Approximate values from a learned model

Crystal, Symmetry, System, Method, Remark, Result
FO2, C2/c, fluorine vacancy defect (VF), ML-r²SCAN with HSE06 band edges, further charges may be stable, transition level above valence band (0/-1) 3.6 eV
FeCoGa4, I4/mmm, "neutral iron vacancy defect (VFe), at the Fe-rich extreme", ML-DFT (r2SCAN), -, formation energy 0.6 eV
Cs2Sc2NpS6, C2/m, -, ML-r²SCAN+rVV10, -, predicted band gap 1.5 eV
Mn3O4, Pbam, "(201) facet, from the bulk band edges", ML-DFT (r2SCAN), -, ionization energy 5.2 eV
GaSi3N5, C2/m, -, ML-DFT (r2SCAN), -, electronic permittivity 4.1
interface of GaSb0.9375As0.0625 with In0.4375Al0.5625As0.25Sb0.75 (substrate: InAs0.625Sb0.375(001)), -, -, ML-HSE06 with spin–orbit coupling, this method failed a lab check, hole barrier from the first layer into the second 0.4 eV
P6/mmm CoSn(10-10) on P21/c TaON(100), -, -, ML-r²SCAN+rVV10, this method failed a lab check, work of separation 1.5 J/m²
HfTiB4, P6/mmm, (10-11) surface, ML-DFT (r2SCAN), -, work function 4.1 eV